Estimates for ideal, clean interfaces

* tetragonal PrOBr(001) grown on cubic ZnFe2O4(100): estimated r2SCAN+rVV10 work of interfacial separation 1.14 J m⁻²
* P6/mmm BaAg5(11-21) on Fm-3m InTe(110): estimated r2SCAN+rVV10 work of interfacial separation 1.25 J m⁻²
* B-ended MgB2(10−14)/Pd(111) interface: estimated r2SCAN+rVV10 (remark: this method has passed no lab check, and failed one on pairs that react) work of separation (WoS) 3.65 J m⁻²
* trigonal Mg4Ta2O9(0001) grown on trigonal CaCd2As2(0001): estimated r2SCAN+rVV10 work of interfacial separation 0.79 J m⁻²